Surrogate-model predictions

With surrogate r²SCAN+rVV10, we obtain for a film of RuAl(110) on BaNiF$_6$(11$\bar{2}$0) (remark: this method failed a lab check: work of separation) a separation work of 2.22 J/m2. With surrogate r²SCAN+rVV10, we obtain for I4/mcm Ta5Si3(110) on F-43m ZnSe(110) (remark: this method failed a lab check: work of separation) a separation work of 1.99 J/m2. Calculations on a film of TbAs(100) on NiGe(011) with surrogate r²SCAN+rVV10 yield a separation work of 1.33 J/m2. With surrogate r²SCAN+rVV10, we obtain for a film of PtTe$_2$(0001) on RbSmO$_2$(10$\bar{1}$1) (remark: this method failed a lab check: work of separation) a separation work of 0.32 J/m2. With surrogate r²SCAN+rVV10, we obtain for a film of ScSb(100) on SrBi$_2$O$_4$(100) (remark: this method failed a lab check: work of separation) a separation work of 0.57 J/m2. With surrogate r²SCAN+rVV10, we obtain for a film of Si$_3$Ge(110) [diamond structure (100)] on cubic ZnS(110) a separation work of 1.23 J/m2. Calculations on Pd(111) on a ZrO$_2$(001) (baddeleyite structure) substrate with surrogate r²SCAN+rVV10 (remark: this method failed a lab check: a work of adhesion's change between two substrates) yield an ideal work of separation (W$_{sep}$) of 1.37 J/m2. With surrogate r²SCAN+rVV10, we obtain for Im-3m Fe(110) on Pna21 CdP2(110) (remark: this method failed a lab check: work of separation) a separation work of 2.42 J/m2. With surrogate r²SCAN+rVV10, we obtain for a film of BaS(100) on SiC(100) [F$\bar{4}$3m] a separation work of 2.01 J/m2. With surrogate r²SCAN+rVV10, we obtain for a film of Nb$_3$B$_2$(100) on CuTe(001) a separation work of 2.39 J/m2. With surrogate r²SCAN+rVV10, we obtain for a film of PdTe$_2$(0001) on SrN$_2$O$_6$(111) (remark: this method failed a lab check: work of separation) a separation work of 0.18 J/m2. Calculations on a film of Pt$_2$Si$_3$(10$\bar{1}$0) on Ge(100) with surrogate r²SCAN+rVV10 (remark: this method failed a lab check: work of separation) yield a separation work of 1.92 J/m2.